Estimated by a model fitted to DFT

When Re(10-10) on ZrB12(100) is calculated with ML-estimated r2SCAN+rVV10, the interfacial work of separation is 4.86 J/m2.